ML estimates for possibly hypothetical materials (not simulated directly):

| Crystal | Symmetry | System | Theory | Remark | Result |
|---|---|---|---|---|---|
| delafossite PtCoO₂(0001)/orthorhombic BaCu₂Se₂(100) Schottky contact | - | - | ML-r2SCAN+rVV10 with HSE06 band edges | this method failed a lab check | barrier height ΦBn 0.95 eV |
| SrSc₂Hf₄S₁₂ (strontium scandium hafnium sulfide) | C2 | - | ML-r2SCAN+rVV10 | - | hole effective mass 0.89 m_0 |
| Ru alloyed with Ba (T = 500 K) | - | - | ML-r2SCAN | - | Gibbs free energy of grain boundary segregation -1.94 eV |
| Ba₂LaScTe₅ (barium lanthanum scandium telluride) | Cmc2₁ | (100) face, from the bulk band edges | ML-r2SCAN+rVV10 | - | VBM depth below vacuum 4.66 eV |
| AlGaAs₂(001)–tungsten monoboride interface | - | - | ML-r2SCAN with HSE06 band edges | this method failed a lab check | barrier height ΦBn 0.96 eV |
| orthorhombic Gd₃GaO₆(110)/cubic silicon(100) heterojunction | - | - | ML-r2SCAN+rVV10 with HSE06 band edges | 4f levels left out | valence band step from Si to Gd₃GaO₆ -3.24 eV |
| Cmmm BiTi8O7(010) on P41212 TeO2(110) | - | - | ML-r2SCAN+rVV10 | this method failed a lab check | ideal work of separation (W_sep) 2.16 J/m^2 |
| monoclinic Ni₃Sn₄(001)/monoclinic HZO(001) [ferroelectric hafnia (100)] Schottky contact | - | - | ML-r2SCAN+rVV10 with HSE06 band edges | this method failed a lab check | barrier height ΦBn 1.49 eV |
| amorphous C52Sc48 oxide | - | - | ML-r2SCAN+rVV10 | a learned potential made the glass | mass density 3.40 g/cm³ |
| LiY3Mn2 | P-3m1 | (10-13) surface | ML-r2SCAN | - | surface energy per unit area 1.00 J/m^2 |
| Cs2Au | R-3m | (10-17) surface | ML-r2SCAN | - | surface energy per unit area 0.07 J/m^2 |
| BaAs₃ (barium arsenide) | P6₃/mmc | - | ML-r2SCAN | - | E_f -0.71 eV/atom |
| Co3SnSi | Amm2 | - | ML-r2SCAN | - | plasma frequency 2.86 eV |
| β-AlₓIn₁₋ₓGaO₃ (x = 0.75)/β-(AlₓGa₁₋ₓ)₂O₃ (x = 0.625) heterojunction grown on β-Ga₂O₃(2̄01) | - | - | an ML model of a dielectric-dependent hybrid + spin-orbit coupling | this method failed a lab check | conduction band step from β-Al₀.₇₅In₀.₂₅GaO₃ to β-Al₁.₂₅Ga₀.₇₅O₃ 0.49 eV |
| YMnInS₃ (yttrium manganese indium sulfide) | Cmcm | (041) face, from the bulk band edges | ML-r2SCAN+rVV10 | - | VBM depth below vacuum 5.21 eV |
| amorphous Ti₀.₃₉Ge₀.₃₆La₀.₂₅O₁.₈₇₅ | - | - | ML-r2SCAN with HSE06's shift | a learned potential made the glass; this method failed a lab check | predicted Tauc band gap 4.48 eV |
| B3 MgTe (110) | - | - | ML-r2SCAN+rVV10 | - | VBM depth below vacuum 6.11 eV |
| R-3m Sb2Te3(0001) on Pmn21 AgCd2GaS4(010) | - | - | ML-r2SCAN+rVV10 | this method failed a lab check | ideal work of separation (W_sep) 0.29 J/m^2 |
| RbSeH | R3m | - | ML-HSE06+D3 | - | predicted band gap 3.75 eV |
| two-layer SnSe | - | - | ML-r2SCAN+rVV10 | this method failed a lab check | work of adhesion (Wad) 0.494 J/m^2 |
| Be2MnTe3 | Cc | (010) surface, from the bulk band edges | ML-HSE06 | - | VBM depth below vacuum 5.70 eV |
| YIn₄N₅ (yttrium indium nitride) | Pmn2₁ | (110) face | ML-RPBE | - | RPBE ΔE_ads(*N) 1.61 eV |
| Li₂MgZn₃Cd₉SiSe₁₆ | Pmn2₁ | - | ML-r2SCAN, quasi-harmonic to first order | - | average linear CTE at room temperature (r2SCAN) 6.8 10⁻⁶/K |
| Na3Pt2 | R-3 | - | ML-r2SCAN+rVV10 | - | shear modulus 20.7 GPa |